Surrogate-model predictions

Crystal & Theory & Remark & Interfacial work of separation [J m⁻²] \\
\hline
tetragonal Ti$_5$Se$_4$(100)/hexagonal MoS$_2$(0001) & estimated r2SCAN+rVV10 & this method failed a lab check: work of separation & 0.3 \\
cubic SnTe(100)/hexagonal BaAgP(10$\bar{1}$0) & estimated r2SCAN+rVV10 & - & 0.86 \\
cubic Co$_2$FeAl(110)/orthorhombic BaCu$_4$S$_3$(011) & estimated r2SCAN+rVV10 & this method failed a lab check: work of separation & 2.12 \\
P-421c Pd4Se(100) on Fm-3m HoS(100) & estimated r2SCAN+rVV10 & - & 2.65 \\
Pnnm CrB4(100) on P63/mmc Hf(0001) & estimated r2SCAN+rVV10 & - & 5.94 \\
Fm-3m Pd(111) on Pnma SrH2(001) & estimated r2SCAN+rVV10 & this method failed a lab check: work of separation & 2.12 \\
tetragonal Ba$_4$Sb$_2$O(001)/tetragonal Si$_3$Ge(112) [diamond structure (110)] & estimated r2SCAN+rVV10 & - & 1.01 \\
tetragonal Ta$_2$Ni(110)/trigonal MgI$_2$(0001) & estimated r2SCAN+rVV10 & this method failed a lab check: work of separation & 0.54 \\